A fitted model's guesses for possibly hypothetical materials:

Calculations on a (10-2)-oriented surface of strontium orthotellurate (P2₁/c, monoclinic) with ML-DFT-r2SCAN yield a valence band maximum below the vacuum level of 4.06 eV. Calculations on a (100)-oriented surface of Ca₃ZnO₄ (I4/mmm, tetragonal) with ML-DFT-r2SCAN yield a valence band maximum below the vacuum level of 4.08 eV. With ML-DFT-r2SCAN, we obtain for a (102)-oriented surface of RbDySiS₄ (P2₁2₁2₁, orthorhombic) (remark: 4f levels left out) a valence band maximum below the vacuum level of 5.16 eV. With ML-DFT-r2SCAN, we obtain for a (110)-oriented surface of BaSr₂MgC₄N₈ (I2₁2₁2₁, orthorhombic) a valence band maximum below the vacuum level of 4.96 eV. With ML-r2SCAN+rVV10, we obtain for a (21-1)-oriented surface of Na₃AlBi₂ (P2₁/c, monoclinic) a valence band maximum below the vacuum level of 3.48 eV. With ML-r2SCAN+rVV10, we obtain for a (010)-oriented surface of InSbSe₃ (Fdd2, orthorhombic) a valence band maximum below the vacuum level of 5.61 eV. With ML-r2SCAN+U, we obtain for the (100) surface of Cd2Sn3O8 (P4332) a valence band maximum below the vacuum level of 6.50 eV. With ML-DFT-r2SCAN, we obtain for a (100)-oriented surface of La₂Cr₂CoS₇O₁₂ (Cmce, orthorhombic) a valence band maximum below the vacuum level of 5.60 eV. Calculations on the (010) surface of Rb3GaF6 (P-1) with ML-DFT-r2SCAN yield a valence band maximum below the vacuum level of 6.73 eV. Calculations on a (001)-oriented surface of Cu₃H₁₂C₉S₂Br₂N₅ (P-1, triclinic) with ML-r2SCAN+rVV10 yield a valence band maximum below the vacuum level of 4.70 eV. With ML-DFT-r2SCAN, we obtain for a (01-12)-oriented surface of Tm₂W₃O₁₂ (R-3c, rhombohedral) (remark: 4f levels left out) a valence band maximum below the vacuum level of 8.36 eV. With ML-r2SCAN+rVV10, we obtain for a (001)-oriented surface of SnICl (Pmmn, orthorhombic) a valence band maximum below the vacuum level of 6.18 eV.